According to ML-r²SCAN, Mg3Al4Ge2 in P-62m has a plasma frequency ω$_{p}$ of 5.66 eV.
According to ML-r²SCAN, Mo$_{2}$Be$_{3}$Si in P4$_{3}$32 has a plasma frequency ω$_{p}$ of 3.58 eV.
According to ML-r²SCAN, Ca$_{2}$Sc$_{4}$Al$_{2}$Zn$_{2}$Ga$_{7}$ in Cmcm has a plasma frequency ω$_{p}$ of 2.61 eV.
According to ML-r²SCAN, I$_{3}$Mg$_{4}$Sn$_{4}$ in Immm has a plasma frequency ω$_{p}$ of 3.26 eV.
According to ML-r²SCAN, U$_{6}$Mn$_{2}$Sn$_{4}$RuPt$_{6}$ in I$\bar{4}$m2 has a plasma frequency ω$_{p}$ of 1.54 eV.
According to ML-r²SCAN, Pr$_{2}$Er$_{2}$Al$_{6}$Ga$_{3}$Cu$_{3}$ in P$\bar{6}$m2 has a r2SCAN plasma frequency of 3.36 eV.
At the ML-r²SCAN level, TaNb$_{2}$Al in P4$_{2}$/mmc shows a plasma frequency ω$_{p}$ of 3.95 eV.
According to ML-r²SCAN, Ag$_{3}$Cu$_{2}$Nb in Cmmm has a plasma frequency ω$_{p}$ of 4.92 eV.
According to ML-r2SCAN+rVV10, AgAuRu$_{2}$Se$_{5}$ in P2$_{1}$/c has a plasma frequency ω$_{p}$ of 1.10 eV.
At the ML-r2SCAN+rVV10 level, Bi$_{2}$CrS$_{4}$ in Pnma shows a plasma frequency ω$_{p}$ of 0.78 eV.
According to ML-r²SCAN, Mg$_{9}$Ga$_{2}$AuC$_{3}$ in R3m has a plasma frequency ω$_{p}$ of 3.79 eV.
At the ML-r²SCAN level, Tm$_{2}$Ni$_{3}$B$_{6}$ in Cmmm shows a plasma frequency ω$_{p}$ of 3.41 eV.
At the ML-r²SCAN level, La$_{6}$CoZn$_{5}$ in Immm shows a plasma frequency ω$_{p}$ of 2.91 eV.
At the ML-r²SCAN level, Mg$_{2}$Ti$_{6}$Ge$_{5}$Ir$_{5}$ in P4mm shows a plasma frequency ω$_{p}$ of 2.07 eV.
At the ML-r²SCAN level, Nb$_{6}$Al$_{4}$Ga$_{2}$Fe$_{19}$Co$_{7}$ in I4mm shows a plasma frequency ω$_{p}$ of 2.28 eV.
At the ML-r²SCAN level, La3YCo2 in C2/m shows a plasma frequency ω$_{p}$ of 2.12 eV.